Values estimated by a neural network (not first-principles results)

Task: estimate the ML-DFT-r2SCAN result for hexagonal As1 Ba1 Ni11 Sb6 Sr1 (P6_3/mmc, hexagonal).
Answer: imaginary part of the interband dielectric function at 5 eV 8.03